Machine-learning estimates, not calculations

Compound; Method; Remark; Result
Pm-3m VIr3(100) on Fm-3m Ag(110); ML-r2SCAN+rVV10; -; work per unit area to separate the interface into two free surfaces 3.24 J/m²
platinum(100) (Fm-3m)/tin(IV) fluoride (001) (I4/mmm) interface; ML-r2SCAN+rVV10; this method failed a lab check: work of separation; work per unit area to separate the interface into two free surfaces 0.36 J/m²
titanium aluminum carbide 312 (0001) (P63/mmc)/copper germanium telluride (101) (Imm2) interface; ML-r2SCAN+rVV10; -; work per unit area to separate the interface into two free surfaces 2.83 J/m²
chromium(100) (Im-3m)/Ba3GeO(010) (Pnma) interface; ML-r2SCAN+rVV10; this method failed a lab check: work of separation; work per unit area to separate the interface into two free surfaces 0.85 J/m²
Mo3Ge(111) (Pm-3n)/Ca3SiO(110) (Pnma) interface; ML-r2SCAN+rVV10; this method failed a lab check: work of separation; work per unit area to separate the interface into two free surfaces 1.99 J/m²
gold(001) deposited on Si-terminated 312 MAX-structured titanium silicon carbide (0001); ML-r2SCAN+rVV10; this method has passed no lab check, and failed one on pairs that react; reversible work per unit area to separate the interface into two free surfaces 2.68 J/m²
boron arsenide (110) (F-43m)/thallium(I) oxide (0001) (R-3m) interface; ML-r2SCAN+rVV10; -; work per unit area to separate the interface into two free surfaces 0.35 J/m²
bismuth(0001) (R-3m)/Ca4As2O(101) (I4/mmm) interface; ML-r2SCAN+rVV10; this method failed a lab check: work of separation; work per unit area to separate the interface into two free surfaces 0.62 J/m²
ruthenium(0001) deposited on boron nitride (0001) (layered boron nitride type); ML-r2SCAN+rVV10; this method failed its lab check; reversible work per unit area to separate the interface into two free surfaces 0.55 J/m²
I4/mmm Pt2Si(100) on Fd-3m TiW(111) [bcc (111)]; ML-r2SCAN+rVV10; -; work per unit area to separate the interface into two free surfaces 5.03 J/m²
V3Sn(100) (Pm-3n)/zinc indium selenide (001) (I-4) interface; ML-r2SCAN+rVV10; this method failed a lab check: work of separation; work per unit area to separate the interface into two free surfaces 2.33 J/m²
calcium(111) deposited on Si-terminated caesium chloride-structured ruthenium monosilicide (111); ML-r2SCAN+rVV10; this method has passed no lab check, and failed one on pairs that react; reversible work per unit area to separate the interface into two free surfaces 2.79 J/m²
HoHg(111) (Pm-3m)/palladium(100) (Fm-3m) interface; ML-r2SCAN+rVV10; -; work per unit area to separate the interface into two free surfaces 4.03 J/m²
niobium diselenide (0001) (P63/mmc)/sodium arsenide (0001) (P63/mmc) interface; ML-r2SCAN+rVV10; this method failed a lab check: work of separation; work per unit area to separate the interface into two free surfaces 0.75 J/m²
Fm-3m TiC(100) on P63/mmc GaS(0001); ML-r2SCAN+rVV10; this method failed a lab check: work of separation; work per unit area to separate the interface into two free surfaces 0.46 J/m²
Ti2AlN(0001) (P63/mmc)/Nb3Pt(100) (Pm-3n) interface; ML-r2SCAN+rVV10; -; work per unit area to separate the interface into two free surfaces 5.08 J/m²
iron(II,III) oxide (100) (Fd-3m)/Pd3Sn(110) (Pm-3m) interface; ML-r2SCAN+rVV10; -; work per unit area to separate the interface into two free surfaces 1.73 J/m²
NbIr3(100) (Pm-3m)/YRh2(111) (Fd-3m) interface; ML-r2SCAN+rVV10; -; work per unit area to separate the interface into two free surfaces 4.53 J/m²
Cmcm ZrGe2(010) on P63mc PbI2(0001) [4H polytype]; ML-r2SCAN+rVV10; this method failed a lab check: work of separation; work per unit area to separate the interface into two free surfaces 0.69 J/m²
molybdenum dioxide (001) (P42/mnm)/LaPb3(100) (Pm-3m) interface; ML-r2SCAN+rVV10; -; work per unit area to separate the interface into two free surfaces 1.89 J/m²
molybdenum dioxide (100) (P42/mnm)/ScNi2(111) (Fd-3m) interface; ML-r2SCAN+rVV10; -; work per unit area to separate the interface into two free surfaces 3.16 J/m²
Pt3Sn(111) deposited on shcherbinaite-structured vanadium pentoxide (001); ML-r2SCAN+rVV10; this method failed a lab check: a work of adhesion's change between two substrates; reversible work per unit area to separate the interface into two free surfaces 0.84 J/m²
thorium mononitride (111) (Fm-3m)/AlInN2(010) (Pmc21) [wurtzite (10-10)] interface; ML-r2SCAN+rVV10; this method failed a lab check: work of separation; work per unit area to separate the interface into two free surfaces 3.15 J/m²
Fm-3m Co2FeAl(111) on P63/mcm Hf5Si3(0001); ML-r2SCAN+rVV10; -; work per unit area to separate the interface into two free surfaces 4.25 J/m²
bismuth oxyselenide (112) (I4/mmm)/Sr4P2O(110) (I4/mmm) interface; ML-r2SCAN+rVV10; -; work per unit area to separate the interface into two free surfaces 1.04 J/m²
Pm-3m LaPd3(111) on Fd-3m YRh2(111); ML-r2SCAN+rVV10; -; work per unit area to separate the interface into two free surfaces 2.78 J/m²
SrAgP(10-10) (P63/mmc)/manganese dioxide (100) (P42/mnm) interface; ML-r2SCAN+rVV10; -; work per unit area to separate the interface into two free surfaces 1.33 J/m²
TaRu(111) (P4/mmm)/La2BiO2(101) (I4/mmm) interface; ML-r2SCAN+rVV10; -; work per unit area to separate the interface into two free surfaces 2.65 J/m²
Pnma LaGaO3(001) on P-43m Cu3VS4(110); ML-r2SCAN+rVV10; -; work per unit area to separate the interface into two free surfaces 0.97 J/m²
Fm-3m NbC(100) on R-3m RbSmS2(11-20); ML-r2SCAN+rVV10; this method failed a lab check: work of separation; work per unit area to separate the interface into two free surfaces 0.78 J/m²
ruthenium dioxide (100) (P42/mnm)/ThGe(100) (Fm-3m) interface; ML-r2SCAN+rVV10; -; work per unit area to separate the interface into two free surfaces 3.03 J/m²
Fm-3m Pt(100) on Pbca ZnSb(100); ML-r2SCAN+rVV10; this method failed a lab check: work of separation; work per unit area to separate the interface into two free surfaces 3.28 J/m²